Q: What does ML-r2SCAN meta-GGA give for Sr<sub>8</sub>In<sub>2</sub>Sn [No. 12]?
A: The Fermi-surface rms average of v<sub>F</sub> is 3.05 ×10⁵ m/s.

Task: estimate the ML-r2SCAN meta-GGA result for Sm<sub>5</sub>Mg<sub>2</sub>Fe<sub>6</sub>Si<sub>8</sub> [No. 12].
Answer: Fermi-surface rms average of v<sub>F</sub> 1.85 ×10⁵ m/s

Task: estimate the ML-r2SCAN meta-GGA result for Mg<sub>8</sub>Co<sub>2</sub>Au [No. 71].
Answer: Fermi-surface rms average of v<sub>F</sub> 4.58 ×10⁵ m/s

Q: What does ML-r2SCAN meta-GGA give for LaRhAs [No. 194]?
A: The Fermi-surface rms average of v<sub>F</sub> is 3.82 ×10⁵ m/s.